ML-r²SCAN with HSE06 band edges predicts that Er at the Cd position (Er<sub>Cd</sub>) in CdZn<sub>3</sub>Se<sub>4</sub> [#215] (remark: further charges may be stable; 4f levels left out) has a transition level below conduction band (+1/0) of 0.0 eV.
ML-r²SCAN with HSE06 band edges predicts that Br on Se's site in Lu2Se3 [Fddd] (remark: further charges may be stable) has a transition level below conduction band (+1/0) of 0.0 eV.
ML-r²SCAN with HSE06 band edges gives Bi at the Pb position (Bi<sub>Pb</sub>) in lead carbonate [#62] (remark: further charges may be stable) a transition level below conduction band (+1/0) of 1.1 eV.
ML-r²SCAN+rVV10 with HSE06 band edges gives I on Te's site in BaY2Te4 [Pnma] (remark: further charges may be stable) a transition level below conduction band (+1/0) of 0.0 eV.
ML-HSE predicts that Ni on Cd's site in MgCd3S4 [P-43m] (remark: further charges may be stable) has a transition level below conduction band (+1/0) of 2.3 eV.
ML-r²SCAN with HSE06 band edges gives antisite O on the N sublattice (O<sub>N</sub>) in Cu<sub>2</sub>GaO<sub>2</sub>N [#36] (remark: further charges may be stable) a transition level below conduction band (+1/0) of 0.4 eV.
ML-HSE gives a native Sb interstitial (Sb<sub>i</sub>) in indium antimonide [#216] (remark: further charges may be stable) a transition level below conduction band (+1/0) of 0.1 eV.
ML-r²SCAN with HSE06 band edges predicts that a vacant Co site (Va<sub>Co</sub>) in CoSbO<sub>4</sub> [#12] (remark: further charges may be stable) has a transition level below conduction band (+1/0) of 2.4 eV.
ML-HSE predicts that a vacant C site (Va<sub>C</sub>) in Sr<sub>2</sub>C<sub>3</sub> [#58] (remark: further charges may be stable) has a transition level below conduction band (+1/0) of 0.8 eV.
ML-r²SCAN with HSE06 band edges gives a H interstitial (H<sub>i</sub>) in Cu<sub>2</sub>TiSe<sub>3</sub> [#12] (remark: further charges may be stable) a transition level below conduction band (+1/0) of 0.2 eV.
ML-r²SCAN+rVV10 with HSE06 band edges predicts that F at the O position (F<sub>O</sub>) in chromium trioxide [#40] (remark: further charges may be stable) has a transition level below conduction band (+1/0) of 1.9 eV.
ML-r²SCAN with HSE06 band edges predicts that Sr at the Ba position (Sr<sub>Ba</sub>) in barium fluoride [#225] (remark: further charges may be stable) has a transition level below conduction band (+1/0) of 7.0 eV.
ML-r²SCAN+rVV10 with HSE06 band edges gives Te at the Sb position (Te<sub>Sb</sub>) in Ba<sub>2</sub>AgSb [#225] (remark: further charges may be stable) a transition level below conduction band (+1/0) of 0.0 eV.
ML-HSE predicts that antisite S on the Zn sublattice (S<sub>Zn</sub>) in Zn<sub>3</sub>MgS<sub>4</sub> [#121] (remark: further charges may be stable) has a transition level below conduction band (+1/0) of 2.9 eV.
ML-HSE gives Sn at the In position (Sn<sub>In</sub>) in indium nitride [#186] (remark: further charges may be stable) a transition level below conduction band (+1/0) of 0.0 eV.
ML-HSE predicts that Ho at the Zn position (Ho<sub>Zn</sub>) in CdZnSi<sub>2</sub>P<sub>4</sub> [#82] (remark: further charges may be stable; 4f levels left out) has a transition level below conduction band (+1/0) of 0.1 eV.